{"compound": "interface of InAs with InGaSb (In content 25%), pseudomorphic on GaSb(110)", "method": "ML-HSE06 + spin-orbit coupling", "remark": "this method failed a lab check", "valence-band edge of InAs above that of In0.25Ga0.75Sb [eV]": -0.7}
{"compound": "CaWO4 (112) (scheelite type) with a Pd (001) overlayer", "method": "ML-r²SCAN+rVV10 with HSE06 band edges", "electron injection barrier [eV]": 1.9}
{"compound": "a-(TeO2)0.52(PbO)0.48", "method": "ML-r²SCAN+rVV10", "remark": "a learned potential made the glass", "mass density (ρ) [g/cm³]": 6.9}
{"compound": "NaYS2", "space_group": "R-3m", "method": "ML-r²SCAN+rVV10", "valence-band hole effective mass [m₀]": 1.0}
{"compound": "ScCu/GaN (10-10)", "method": "ML-DFT (r2SCAN)", "interfacial energy [J m⁻²]": -1.4}
{"compound": "Zr2In12P3Pt12", "space_group": "No. 13", "system": "(001) slab", "method": "ML-DFT (r2SCAN)", "surface energy γ [J m⁻²]": 0.9}
{"compound": "a-TiO2–La2O3–ZrO2 (88.9 mol% TiO2, 5.8 mol% La2O3, 5.3 mol% ZrO2)", "method": "ML-r²SCAN+rVV10", "remark": "a learned potential made the glass", "mass density (ρ) [g/cm³]": 4.4}
{"compound": "GaN with an amorphous TbInO3 overlayer", "method": "ML-r²SCAN with hybrid band edges", "remark": "a learned potential made the glass; this method failed a lab check; 4f levels left out", "CBO (TbInO3 minus GaN) [eV]": -0.5}